Estimates, from a fitted model

# ML-estimated band gap [eV]; ML-estimated modulus of rigidity [gigapascals]
Li0.14Rb0.86PSe2 | 1.97 8.2
Pr2KAgSe4 | 1.72 22.1
Mo2P0.16Ta1.84S11 | 1.36 17.0
WS0.04Se1.96 | 1.60 37.1
Rb2HfCl4Br2 | 4.41 8.4
RbNi2B3O7 | 3.60 39.2
GaAs0.3Sb0.7 (F-43m, cubic) | 0.67 37.3
K3ZnPbBr7 | 3.57 7.3
EuHgSnS3.6Se0.4 | 2.04 17.8
Pr2Cr3O12 | 2.30 24.2
Cs2VAgO4 | 2.86 11.3
SrMg(OH)4·H2O | 6.23 24.8
Li2BaSiS4 | 4.22 23.3
FMg0.08Mn0.92SeSr (P4/nmm, tetragonal) | 2.03 31.1
HgAl0.04In1.96Te4 | 1.02 14.9
Er3W(ClSe2)3 (P63/m, hexagonal) | 1.64 21.1
La2S2.82O0.18 | 2.80 32.6
Ge0.0196Sn0.9628Te | 0.22 21.0
CuGa0.93In0.07S2 | 2.37 35.7
Si0.26Sn0.74O2 (P42/mnm, tetragonal) | 4.26 118
Sr2V2ZnS8 | 1.53 19.1
Na0.95Li0.05SmTe2 | 1.92 18.0
P2S3 | 3.11 11.0
Tb4GaBSe8.92Te0.08 | 1.84 27.9
Lu3Cd3N5 | 1.52 72
ZnH8C2Br2N4O2 | 5.02 7.6
Mg0.78Ge0.22Se | 2.37 38.6
Ca(DyS2)2 | 2.81 33.0
Lu2CdS3.96N0.04 | 2.50 25.7
CaEr2CoO5 | 2.58 71
K2Te4CdSi (Pmn21, orthorhombic) | 1.91 9.9
Sr2CaWS6 | 1.78 23.8